an ML model of a dielectric-dependent hybrid with spin–orbit coupling predicts that the AgNbO3–LaAlO3 heterointerface, strained to NdGaO3 (001) (remark: this method failed a lab check) has a hole barrier from AgNbO3 into LaAlO3 of 0.98 eV.

an ML model of a dielectric-dependent hybrid with spin–orbit coupling gives K0.5Na0.5SbO3/KNbO3 on PbHf0.75Ti0.25O3(001) (remark: this method failed a lab check) a hole barrier from K0.5Na0.5SbO3 into KNbO3 of -0.42 eV.

an ML model of a dielectric-dependent hybrid with spin–orbit coupling gives the SrHfO3–Ba0.5Pb0.5Sn0.25Ti0.75O3 heterointerface, strained to SrTiO3 (001) (remark: this method failed a lab check) a hole barrier from SrHfO3 into Ba0.5Pb0.5Sn0.25Ti0.75O3 of -1.17 eV.

an ML model of a dielectric-dependent hybrid with spin–orbit coupling gives the BaxPb1−xSnO3 (x = 0.5)–LaAlxY1−xO3 (x = 0.5) heterointerface, strained to Y0.5Bi0.5Al0.5Lu0.5O3 (001) (remark: this method failed a lab check) a hole barrier from Ba0.5Pb0.5SnO3 into LaAl0.5Y0.5O3 of 0.15 eV.